Learned estimates of DFT results for possibly hypothetical materials (not simulated directly).

Within ML-r2SCAN, Co2Pt2Ba5O5 (P4/nmm) is found to have a states at Fermi level of 0.128 per eV per atom.

Within ML-r2SCAN, ordered Mg0.5Zn0.5In0.5Ga0.5F5 (P-1) is found to have a hydrostatic bulk modulus of 57 GPa.

Within ML-r2SCAN, IrNiGe2 (P-3m1) is found to have a plasmonic quality −ε1/ε2 at 633 nm of 0.38.

Ru3YSi2 (Cccm) was studied in ML-r2SCAN, where its spin polarisation of current equals 7 %.

Within ML-r2SCAN, KMoO2(NO4) (P21/c) (at 300 K) is found to have a heat capacity weighted anharmonic linewidth percent of frequency of 5.79.

Within ML-r2SCAN+rVV10, TaRb2Te3 (P-1) (temp. 300 K) is found to have a median free path (heat carriers) of 9.7 nm.

Nb4Ti7RbAs6C6 (P2/m) was studied in ML-r2SCAN, where its lowest plasma frequency equals 0.90 eV.

Within ML-r2SCAN, CoPbSrO2Cl2 (Cm) is found to have a distance to the next valence band of 0.161 eV.